Task: estimate the ML-r2SCAN+rVV10 result for the (105) facet of Cu1 Mn1 Ni6 Pt5 V1 [#123].
Answer: vacuum work function 5.16 eV

Task: estimate the ML-DFT (r2SCAN) result for MgAl3SnN5 [I-4].
Answer: K_0 176 GPa

Task: estimate the ML-BEEF-vdW, on RPBE's structures result for the (101) surface of CaNi2SbN [Pnma].
Answer: H adsorption energy (BEEF-vdW) -0.44 eV

Q: What does ML-DFT (r2SCAN) give for Ag1 Ga2 Mg3 [#123]?
A: The shear modulus of elasticity is 19.6 GPa.

Task: estimate the ML-DFT (r2SCAN) result for the TaIr3/AlGaAs2(110) contact.
Answer: specific interfacial energy 1.20 J/m2

Q: What does ML-DFT (r2SCAN) give for the (001) surface of C6H12MnN8O4 [P-1]?
A: The ionization potential (IP) is 4.57 eV.

Q: What does an ML model of a learned potential give for melt-quenched amorphous Ge42As19Se27S12?
A: The mass per unit volume is 4.42 g/cm3.

Task: estimate the ML-DD-RSH-CAM result for S vacancy in CdS [Fm-3m] (remark: further charges may be stable).
Answer: E(+/0) - E_VBM 1.46 eV

Q: What does ML-r2SCAN with hybrid band edges give for a-Hf0.8Lu0.2O1.9 on a GaN substrate (remark: a learned potential made the glass; this method failed a lab check)?
A: The conduction band offset (CBO, Hf0.8Lu0.2O1.9 relative to GaN) is 1.84 eV.

Task: estimate the ML-DFT (r2SCAN) result for Er1 Rh1 Sn1 [#189].
Answer: electrical resistivity at 300 K 55 μΩ·cm

Q: What does ML-DFT (r2SCAN) give for Fe1 Ni2 Pt4 Zn1 [#123]?
A: The shear modulus of elasticity is 89 GPa.

Q: What does ML-hybrid DFT (HSE06) give for ordered In0.75Ga0.25P [#121]?
A: The estimated E_gap is 1.66 eV.

Task: estimate the ML-DFT (r2SCAN) result for As2 Na1 Re3 [#12].
Answer: K_0 81 GPa

Task: estimate the ML-DFT (r2SCAN) result for melt-quenched amorphous Al0.64Si0.36O1.395N0.19 (remark: a learned potential made the glass).
Answer: total dielectric constant (electronic + ionic) 7.30

Q: What does ML-DFT (r2SCAN) give for the Ca3Mn/a-ZrO2 interface (remark: a learned potential made the glass; this method failed a lab check)?
A: The effective work function is 3.55 eV.

Task: estimate the ML-RPBE result for the (010) facet of Ba2 S6 Ti1 V1 [#12].
Answer: H adsorption energy (RPBE) 0.06 eV